Provenance: each value below was estimated by a machine-learned model emulating the named method, and none was calculated or measured. Some random noise has been added.

Result for the nearest-neighbour pair of one H atom in an interstitial position and the F interstitial in CaF2 (Fm-3m), ML-estimated HSE06 level, binding energy (neutral pair relative to its separate neutral parts, positive if bound): 5.7 eV.
The pair stabilization energy (energy saved by combining two neutral defects into a neutral complex) for the Pt interstitial next to an extra B atom between lattice sites in In0.5Ga0.5As, with In and Ga in alternate (001) planes (the real alloy is mostly random), according to ML-estimated HSE06, is 1.64 eV.
For reference, the ML-estimated HSE06 neutral complex binding energy for Fe occupying one Mo site paired with Y substituting for Mo at nearest-neighbour distance in monolayer MoS2 is 0.9 eV.
In the case of a complex of the H-on-O substitution and Zr at an interstitial site at nearest-neighbour separation in SiO2, the neutral complex binding energy from ML-estimated HSE06 is 2.3 eV.
Within the ML-estimated HSE06 approximation, the neutral complex binding energy for Co on the Ga sublattice directly beside a vacancy left by a missing Sb atom in GaSb takes the value 0.8 eV.
Our ML-estimated HSE06 estimate of the binding energy (cost of moving the two defects far apart, all species neutral) for the first-neighbour pair formed by the Ta interstitial and one Ru atom in an interstitial position in bulk 2H-WS2 is about 1.1 eV.
We consider zinc-blende GaAs containing an extra Ag atom between lattice sites and a single Be atom replacing Ga as nearest neighbours, for which the ML-estimated HSE06 neutral-pair binding energy is 1.6 eV.
Note on an extra Ti atom between lattice sites in the first coordination shell of the H interstitial in SrTiO3 (I4/mcm): neutral-pair binding energy with ML-estimated HSE06 is 0.4 eV.
